Calculated results with some random noise added

formula	symmetry	system	method	remark	result
monoclinic HfO2	P21/c	nearest-neighbour configuration of one Nb atom in place of a host Hf atom and substitutional Ca on the Hf site	approximate HSE06	-	fixed-charge binding energy for Ca_Hf(-2) + Nb_Hf(-1) → Ca_Hf–Nb_Hf(-3) -0.44 eV
α-Al2O3	-	Ge_Al substitutional defect next to a single F atom replacing O	approximate HSE06	some electrons of F_O–Ge_Al(-4) may be the host's own; some electrons of Ge_Al(-3) may be the host's own	complex binding energy for total charge -4 3 eV
wurtzite AlN	P63mc	Ca_Al substitution next to Li substituting for Al	approximate HSE06	the host may rearrange around Ca_Al–Li_Al(+1)	binding energy of the complex formed via Ca_Al(0) + Li_Al(+1) → Ca_Al–Li_Al(+1) 0.83 eV
β-Ga2O3	-	Ca occupying one Ga site immediately neighbouring the Mg_Ga substitutional defect	approximate HSE06	-	E_B (neutral) 0.63 eV
bixbyite Sc2O3	-	O vacancy paired with the O vacancy	approximate HSE06	-	stabilization energy of the pair in v_O(0) + v_O(+1) → v_O–v_O(+1) 0.4 eV
baddeleyite (ZrO2)	-	complex of one La atom in place of a host Zr atom and substitutional Ti on the Zr site at nearest-neighbour separation	approximate HSE06	the host may rearrange around La_Zr–Ti_Zr(+2); the host may rearrange around La_Zr(+2); the host may rearrange around Ti_Zr(+2)	binding energy when E_F lies at the host's own trapped hole's level 0.11 eV
bixbyite In2O3	-	1NN complex of N on the O sublattice with a single O vacancy	approximate HSE06	-	neutral binding energy 1.12 eV
rhombohedral perovskite LaAlO3	-	Mg_Al substitutional defect in the first coordination shell of N substituting for O	approximate HSE06	-	binding energy of the pair in charge state +2 -0.22 eV
HfZrO4	Pc	Sc at a site normally held by Hf and the Sr_Hf substitutional defect on neighbouring sites, an ordered alloy	approximate HSE06	-	binding energy (positive if they attract) (Sc_Hf(-1) + Sr_Hf(0) → Sc_Hf–Sr_Hf(-1)) 0.61 eV
α-quartz SiO2	-	C in place of one O atom next to S at an O site	approximate HSE06	the host may rearrange around C_O–S_O(+2)	fixed-charge binding energy for C_O(+2) + S_O(0) → C_O–S_O(+2) 1.52 eV
zinc-blende GaAs	-	Ga on the As sublattice in the first coordination shell of an extra Li atom between lattice sites	approximate HSE06	-	energy released by the reaction Ga_As(-1) + Li_i(+1) → Ga_As–Li_i(0) 0.61 eV
crystalline InGaZnO4, with Ga and Zn ordered in rows	-	Sn substituting for In next to Ga on the Zn sublattice	approximate HSE06	-	binding energy, neutral complex from neutral partners -0.53 eV